Q: What does ML-r²SCAN and r²SCAN+rVV10 give for BiAsO4 (bismuth arsenate) [I4_1/amd, No. 141]?
A: The static ε_r is 30.9.

Q: What does ML-r²SCAN+U and HSE06 give for Si5As6O25 [R3]?
A: The static ε_r is 6.04.

Q: What does ML-HSE06 hybrid DFT give for LuNaW2O8 [C2/m]?
A: The static ε_r is 12.9.

Q: What does ML-r2SCAN meta-GGA give for CuH29C26N5O5 [Pc, No. 7]?
A: The static ε_r is 3.97.